# Output of a DFT surrogate for real and hypothetical materials (not simulated directly)

Calculations on Ag3Au4Zn4 [P-1] with ML-r2SCAN+rVV10 yield a bulk modulus K of 128 GPa. With ML-DFT-r2SCAN, we obtain for La4Sc16Ga5Ge15 [P-3] a bulk modulus K of 82 GPa. Calculations on TiAg2Au [P4/nmm] with ML-DFT-r2SCAN yield a bulk modulus K of 121 GPa. Calculations on SrHgTeSe [R3m] with ML-r2SCAN+rVV10 yield a bulk modulus K of 36.5 GPa. Calculations on Ti3VC3N [I4_132] with ML-DFT-r2SCAN yield a bulk modulus K of 273 GPa. Calculations on SrAu4Bi2 [Cmmm] with ML-DFT-r2SCAN yield a bulk modulus K of 65 GPa. Calculations on Rb5Na2OsS4F8 [C2] with ML-r2SCAN+rVV10 yield a bulk modulus K of 27.6 GPa. Calculations on Ba2HgGa [P2_1/m] with ML-DFT-r2SCAN yield a bulk modulus K of 22.7 GPa. With ML-DFT-r2SCAN, we obtain for Au4CuAl [I422] a bulk modulus K of 149 GPa. Calculations on NaAgGe [Pnma] with ML-DFT-r2SCAN yield a bulk modulus K of 47.0 GPa. Calculations on ordered Zr0.25Ti0.75FeSb [P-43m] with ML-DFT-PBEsol yield a bulk modulus K of 149 GPa. With ML-DFT-r2SCAN, we obtain for Mn3Zn [Pm-3m] a bulk modulus K of 84 GPa. Calculations on Ni3Pd4Ga4 [I4/mmm] with ML-DFT-r2SCAN yield a bulk modulus K of 176 GPa. With ML-DFT-r2SCAN, we obtain for YPdPt2 [P4/mmm] a bulk modulus K of 170 GPa. With ML-DFT-r2SCAN, we obtain for Mg5Ti13AlO19 [P2/m] a bulk modulus K of 192 GPa. With ML-r2SCAN+U, we obtain for Ti2Ni3B2S6O4 [Cc] a bulk modulus K of 73 GPa.